Estimates, from a fitted model

ML-estimated static relative permittivity:
Sr3Nd4Ta2MnSe15 23
BeP2 9
Ba1.92Pr0.04Ce0.04Mg0.9Cd0.1Ge2O7 9
Bi0.27Y0.73VO4 19
Ca4LaAl3O10 14
Cd2P2H10CBr2O11 6.6
Rb6Mn2Mo3O16 8
Cs0.1Ag0.9Br 10
YbNdO3 23
Ca3Ti3In4H6O18 21
Se0.97S0.03 11
Ba5Ta3.32Nb0.68O15 29
LuZrTaO6 23
Sr4Al6In3Ag3S19 11
MnNi2F6 5.2
Ba1.4Sr0.6DyTaCe0.018O6.04 (I4/m, No. 87) 31